Estimates for ideal, clean interfaces

Task: estimate the ML-estimated r2SCAN+rVV10 result for C15 PrMg2(110) deposited on cubic NiAl(110).
Answer: ideal work of separation 2.4 J m-2